Sr5Co2O8 in I4/mmm by ML-r2SCAN shifted to the HSE06 gap => birefringence at 589 nm 0.244
monoclinic Ga2CaGeO6 in C2/c, No. 15 by ML-DFT (r2SCAN) => estimated least direct gap 3.27 eV
NbBO4(110)/Si3As(210) (P-4m2) [diamond structure (310)] stack by ML-r2SCAN+rVV10 => shortest distance across 1.62 Å
tetragonal intermetallic FePt3 in P4/mmm, No. 123 by ML-DFT (r2SCAN) => permittivity at 633 nm (ε2) 29.3
Y2Pd2O7 in Fd-3m, at 300 K by ML-DFT (r2SCAN) => heat capacity weighted anharmonic linewidth percent of frequency 1.31
KAsH2 in Pmmn by ML-r2SCAN + SOC => valence spin splitting 0.00 meV
Sc7Ge3N2 in Cmmm by ML-DFT (r2SCAN) => lowest plasmon 15.6 eV
orthorhombic lanthanum molybdenum oxide (LaMoO4) in Cmcm, No. 63 by ML-r2SCAN+U => lead of parallel spins over the best other order -7 meV per magnetic atom